CrB on AlSb(001) | ML-r²SCAN with HSE06 band edges (remark: this method failed a lab check) | electron barrier 1.0 eV
Be$_4$B/GaN (0001) interface | ML-r²SCAN with HSE06 band edges (remark: this method failed a lab check) | electron barrier 0.3 eV